Values estimated by a neural network for known or invented materials.

compound; space group; functional; reflectance below the gap
monoclinic Lu2Sc3As5O20; C2/c, #15; ML-r²SCAN; 0.088